{"formula": "PtAg₄Zn₅", "sg": "P4/mmm", "xc": "ML-DFT (r2SCAN)", "plasma energy ħω_p [eV]": 8.05}
{"formula": "ZrPt₄As₂", "sg": "P4₂/mnm", "xc": "ML-DFT (r2SCAN)", "electrical resistivity at 300 K [uOhm cm]": 78}
{"formula": "K₂CoPt₂O₆", "sg": "C2/m", "xc": "ML-r2SCAN+U", "electron band mass [m₀]": 2.01}
{"formula": "interface between V₃Sn and InAlP₂(110)", "xc": "ML-DFT (r2SCAN)", "interface energy per unit area [J m⁻²]": 0.45}
{"formula": "VPuN₂(11-20) surface", "sg": "P6₃/mmc", "xc": "ML-DFT (PBEsol)", "vacuum work function [eV]": 3.19}
{"formula": "Sb₃Sc–a-HfSiO₄ interface, interfacial oxygen 2 nm⁻²", "xc": "ML-DFT (r2SCAN)", "remark": "a learned potential made the glass; this method failed a lab check", "effective workfunction Φ_eff [eV]": 4.30}
{"formula": "Sn2CuMnTe6", "sg": "P21/c", "case": "(010) surface", "xc": "an ML model of the study of adsorption in HSE06 (starting from r2SCAN's structures)", "adsorption energy E_ads of OH calculated with the HSE06 hybrid functional [eV]": 0.67}
{"formula": "Tl2SrTe2", "sg": "P-3m1", "xc": "ML-HSE06 with spin-orbit coupling where it matters, averaged at 300 K, over all directions", "direction-averaged hole mass from HSE06 [m₀]": 0.277}
{"formula": "73HfO₂-27MgO glass (mol%)", "xc": "ML-r2SCAN with HSE06's shift", "remark": "a learned potential made the glass; this method failed a lab check", "predicted Tauc-plot optical bandgap [eV]": 5.57}
{"formula": "CaNi₂N₂(001) surface", "sg": "I4/mcm", "xc": "ML-DFT (r2SCAN)", "specific surface energy [J m⁻²]": 1.14}
{"formula": "K₁₈SbP₅(0001) surface", "sg": "P-6m2", "case": "from the bulk band edges", "xc": "ML-hybrid DFT (HSE06)", "E_vac − E_VBM [eV]": 2.09}
{"formula": "amorphous SiO₂–HfO₂ dielectric stack incorporating a layer of Sc–Ca–O with cation fractions of 75% Sc and 25% Ca", "xc": "ML-DFT (r2SCAN)", "remark": "a learned potential made the glass; this method failed a lab check; the HfO2 is largely crystalline", "ΔVt [V]": -0.333}
{"formula": "TiNi₆In", "sg": "P4/mmm", "xc": "ML-DFT (r2SCAN)", "bulk modulus B0 [GPa]": 193}
{"formula": "CaLa₂Sr₂O₇", "sg": "I4/mmm", "xc": "ML-DFT (r2SCAN)", "electron band mass [m₀]": 1.52}
{"formula": "MgNi₃Ga₂", "sg": "P6₃/mmc", "xc": "ML-DFT (r2SCAN)", "G-modulus [GPa]": 60}
{"formula": "amorphous In64Si26Rb10 oxide", "xc": "ML-r2SCAN with HSE06's shift", "remark": "a learned potential made the glass; this method failed a lab check", "predicted Tauc-plot optical bandgap [eV]": 2.91}